{"formula": "ScAl3(110) on a trigonal GeO2(10-11) substrate", "xc": "ML-r2SCAN+rVV10 with HSE06 band edges", "remark": "this method failed a lab check", "barrier height ΦBn [eV]": 0.25}
{"formula": "amorphous S76Co18Ga6 oxide", "xc": "ML-r²SCAN", "remark": "a learned potential made the glass", "static dielectric constant": 6.61}
{"formula": "Ti4W6O25", "sg": "Cmmm", "xc": "ML-r2SCAN+U", "remark": "without LO-TO splitting", "top zone-centre optical mode [cm⁻¹]": 968}
{"formula": "MgTa44B90", "sg": "#12", "xc": "ML-r²SCAN", "resistivity ρ at 300 K [μΩ·cm]": 19.5}
{"formula": "Hf3NbO3N", "sg": "#221", "xc": "ML-r²SCAN", "modulus of rigidity [GPa]": 115}
{"formula": "Al4SbAs3", "sg": "P-43m", "case": "(111) surface, from the bulk band edges", "xc": "ML-HSE06", "valence band maximum below the vacuum level [eV]": 5.48}
{"formula": "HgSi3C3", "sg": "#223", "xc": "ML-r²SCAN", "remark": "without LO-TO splitting", "top zone-centre optical mode [cm⁻¹]": 861}
{"formula": "La3AgGeS7", "sg": "#173", "xc": "ML-r²SCAN", "estimated band-gap energy [eV]": 2.19}